Throughout this document, values are a machine-learned model's estimates of what the named functional would produce, not calculations or measurements. Some random noise has been added.

Estimated neutral-pair binding energy for a defect pair in monolayer MoTe2 with Pd substituting for Te next to a single W adatom (estimated HSE06): 0.96 eV.
For a system consisting of an interface holding O at 1.43 monolayer coverage between Sb(0001) and Sr2TiO4(001) (K2NiF4 structure) (remark: not checked against measurements), the estimated r2SCAN relaxed separation work (lower of the values for leaving the impurity on the film or on the substrate) is 0.1 J/m2.
The estimated HSE06 value of the binding energy for Sn occupying one Si site and vanadium occupying one Ge site on neighbouring sites in SiGe, ordered as zinc blende (the real alloy is random) (remark: all defects neutral) is 0.6 eV.
The estimated r2SCAN number for the relaxed adhesion energy (work per area to split the interface, minimized over which surface keeps the impurity) of TiN(001) in contact with ζ-Fe2N-type Mo2C(111) across an interface containing 7.5 atoms of Si per square nanometre (remark: not checked against measurements) is 0.8 J/m².
Here the best-site segregation energy for the ZrC/SiGe(001) heterointerface hosting the Mn_i defect (remark: an idealized interface) is given by estimated r2SCAN as about -2.90 eV.
With exchange and correlation described by estimated r2SCAN, the interfacial segregation energy (energy at the preferred interface site, taking the semiconductor interior as zero) for Mg occupying one Si site at an interface site in the Li (bcc)/Si(111) stack (remark: an idealized interface) is about -1.5 eV.
The table lists the estimated HSE06 binding energy (energy released when two neutral defects form a neutral pair) for a defect pair in rock-salt MgO with an interstitial Au atom next to Fe at an interstitial site as 5.45 eV.
The short answer is that the estimated HSE06 binding energy (neutral pair relative to its separate neutral parts, positive if bound) for vanadium at a site normally held by Mo as a nearest neighbour of a single S vacancy in monolayer MoS2 is 1.8 eV.
